| compound | method | remark | valence band offset (film relative to the substrate) [eV] |
|---|---|---|---|
| brownmillerite-type Ca₂Al₂O₅(010)/cubic Si(100) | ML-r²SCAN+rVV10 with HSE06 band edges | - | -3.32 |
| tetragonal BiOI(001)/cubic PbS(100) | ML-r²SCAN+rVV10 with HSE06 band edges | - | -2.48 |
| TiO₂(100) [P4₂/mnm]/cubic Ge(110), fit 2 | ML-r²SCAN+rVV10 with HSE06 band edges | - | -3.00 |
| cubic Ge(110)/tetragonal CuBSe₂(101) | ML-r²SCAN+rVV10 with HSE06 band edges | - | 0.74 |
| trigonal CaZn₂P₂(0001)/triclinic In₄Sn₃O₁₂(001) | ML-r²SCAN+rVV10 with HSE06 band edges | - | 2.95 |
| tetragonal BaTe₂(100)/tetragonal CdGeAs₂(100) | ML-r²SCAN+rVV10 with HSE06 band edges | - | 0.16 |
| orthorhombic AlO₂H(100)/tetragonal BaTiO₃(100) | ML-r²SCAN+rVV10 with HSE06 band edges | - | -0.68 |
| cubic Ge(110)/cubic LaAlO₃(110) | ML-r²SCAN+rVV10 with HSE06 band edges | - | 4.14 |
| trigonal Li₂ZrF₆(101̄0)/tetragonal LaOBr(001) | ML-r²SCAN+rVV10 with HSE06 band edges | - | -2.81 |
| rhombohedral KSmS₂(101̄1)/cubic GaAs(100) | ML-r²SCAN+rVV10 with HSE06 band edges | 4f levels left out | -1.83 |
| cubic ZnSe(110)/tetragonal Cu₂ZnGeSe₄(001) | ML-r²SCAN+rVV10 with HSE06 band edges | - | -1.40 |
| tetragonal InGaSb₂(100) [zincblende (110)]/orthorhombic LaAsTe(100) | ML-r²SCAN+rVV10 with HSE06 band edges | - | 0.06 |